Surrogate-model predictions

| compound | method | remark | work of separation [J/m²] |
|---|---|---|---|
| LaSn₃(110) deposited on SrP(10-10) | estimated r2SCAN+rVV10 | this method failed a lab check: work of separation | 1.4 |
| Fd-3m ScNi2(100) on P63/mmc LiNbO2(0001) | estimated r2SCAN+rVV10 | this method failed a lab check: work of separation | 1.9 |
| Y₂BiO₂(101) deposited on PbTe(110) | estimated r2SCAN+rVV10 | this method failed a lab check: work of separation | 0.7 |
| Pm-3m Ti3AlN(100) on P4/nmm BiOBr(001) | estimated r2SCAN+rVV10 | this method failed a lab check: work of separation | 0.7 |
| Na(110) on top of O-terminated PdCoO₂(0001) (delafossite structure) | estimated r2SCAN+rVV10 | this method has passed no lab check, and failed one on pairs that react | 3.4 |
| Pm-3m ScAl3(100) on Fm-3m Co2FeSi(111) | estimated r2SCAN+rVV10 | - | 4.6 |
| B₁₃C₂(01-12) deposited on CoSi₂(110) | estimated r2SCAN+rVV10 | - | 4.1 |
| Fm-3m ThN(100) on I-43d Y2C3(100) | estimated r2SCAN+rVV10 | - | 2 |
| rhombohedral BaTiO₃(11-20) deposited on InGaAs₂(100) [zincblende (110)] | estimated r2SCAN+rVV10 | - | 1.1 |
| P21/c Pd7Se2(001) on P63/mcm Zr5Si3(10-10) | estimated r2SCAN+rVV10 | - | 4 |
| Mo₃Si(110) deposited on Sr₃SiO(100) | estimated r2SCAN+rVV10 | this method failed a lab check: work of separation | 2.4 |
| LiGa(111) deposited on LaRh₂(110) | estimated r2SCAN+rVV10 | - | 2.3 |